# Learned estimates of DFT results for materials that may not exist (not simulated directly)

* PdBi2/1L Bi2Se3: ML-r2SCAN+rVV10 with HSE06 band edges (remark: this method failed a lab check) Schottky barrier Φ_n -0.83 eV
* TiN(100)/1L SnSe2: ML-r2SCAN+rVV10 with HSE06 band edges (remark: this method failed a lab check) Schottky barrier Φ_n 0.01 eV
* Ag(111)/1L SnSe2: ML-r2SCAN+rVV10 with HSE06 band edges (remark: this method failed a lab check) Schottky barrier Φ_n 0.00 eV
* ZrTe2/1L SnS: ML-r2SCAN+rVV10 with HSE06 band edges (remark: this method failed a lab check) Schottky barrier Φ_n 1.76 eV
* monolayer BiOI on PdBi2: ML-r2SCAN+rVV10 with HSE06 band edges (remark: this method failed a lab check) Schottky barrier Φ_n -0.48 eV
* Co(10-10)/1L PtSe2: ML-r2SCAN+rVV10 with HSE06 band edges (remark: this method failed a lab check) Schottky barrier Φ_n 1.10 eV
* HfSiS/1L SnO: ML-r2SCAN+rVV10 with HSE06 band edges (remark: this method failed a lab check) Schottky barrier Φ_n 2.50 eV
* V(110)/1L arsenene: ML-r2SCAN+rVV10 with HSE06 band edges (remark: this method failed a lab check) Schottky barrier Φ_n 0.92 eV